Estimates for ideal, clean interfaces

Rh2P(111) on top of Ni3Ge(110)
functional: ML-estimated r2SCAN+rVV10
separation work: 4.2 J/m²

Ni3Sn4(20-1) on top of LaOF(101)
functional: ML-estimated r2SCAN+rVV10
remark: this method failed a lab check: work of separation
separation work: 0.7 J/m²

P-6m2 MoP(10-10) on Pna21 MgSiN2(010)
functional: ML-estimated r2SCAN+rVV10
remark: this method failed a lab check: work of separation
separation work: 1.1 J/m²

Ce(111)/HfSi2(111) (C49 type)
functional: ML-estimated r2SCAN+rVV10
remark: this method has passed no lab check, and failed one on pairs that react
ideal work of separation (W_sep): 3.1 J/m²

ErMg(110) on top of MnO(100)
functional: ML-estimated r2SCAN+rVV10
remark: this method failed a lab check: work of separation
separation work: 1.9 J/m²

CdSnP2(100) on top of CaS(100)
functional: ML-estimated r2SCAN+rVV10
separation work: 0.4 J/m²

Zr5Te6(10-10) on top of Fe3Si(111)
functional: ML-estimated r2SCAN+rVV10
separation work: 2.5 J/m²

I-42d CuAlTe2(001) on Fm-3m PbF2(110)
functional: ML-estimated r2SCAN+rVV10
separation work: 0.3 J/m²